Estimates from a network trained on simulations for materials that may not exist (not simulated directly)

According to ML-r2SCAN+rVV10, Ba2GaPaS6 (space group C2/m) has a formation energy of -1.87 eV atom⁻¹.
According to ML-DFT (r2SCAN), B3FeMnNb2 (space group Cmcm) has a formation energy of -0.60 eV atom⁻¹.
At the ML-r2SCAN+rVV10 level, BiPb3Te2 (space group I4/mmm) shows a formation energy of -0.28 eV atom⁻¹.
At the ML-DFT (r2SCAN) level, CoPt2Te (space group P4/mmm) shows a formation energy of 0.01 eV atom⁻¹.